Rough figures, taken from calculations and perturbed at random.

The solute segregation energy at the strongest trapping site for oxygen in cobalt at 750 K, according to approximate r²SCAN, is -1.19 eV.
Here the solute segregation energy at the strongest trapping site for phosphorus in silver at 550 K is given by approximate r²SCAN as -0.60 eV.
For the solute segregation energy at the strongest trapping site for Cu in Ru at 700 K, the approximate r²SCAN value is -0.68 eV.
We report the approximate r²SCAN solute segregation energy at the strongest trapping site for Sc in Ru at 600 K as about -0.68 eV.
Applied to yttrium in iridium at 450 K, approximate r²SCAN gives the solute segregation energy at the strongest trapping site as about -2.1 eV.
